Machine-learning estimates, not calculations

According to ML-estimated r2SCAN+rVV10, V3B2 (110) grown on HoRh (110) has an interfacial work of separation of 4.04 J/m².
According to ML-estimated r2SCAN+rVV10, rhombohedral LaAlO3 (0001) grown on K2Se (111) has an interfacial work of separation of 0.82 J/m².
At the ML-estimated r2SCAN+rVV10 level, Al4C3 (0001) grown on BAs (111)B shows an interfacial work of separation of 1.9 J/m².
At the ML-estimated r2SCAN+rVV10 level, the ZnTiO3 (10−14)/Mg (0001) interface (remark: this method failed a lab check: a work of adhesion's change between two substrates) shows an interfacial work of separation of 1.2 J/m².